Estimates, from a fitted model

# ML-estimated polycrystalline Young's modulus [gigapascals]; ML-estimated thermal conductivity k [W/(m K)]; ML-estimated atomic volume [Å³]
Nb0.82Mn2.18 213 6.6 13.5
NbCrGa0.25Ge0.75 237 5.6 14.9
MgCO2 121 9.6 10.6
RuTa4O5 276 7.0 11.9
Ce23Os7Mg4 54 0.96 27
Fe0.86Ni0.14 180 67 11.9
TiSn2B4 231 25.7 12.2
ZrSb2ZnPt2 124 2.29 21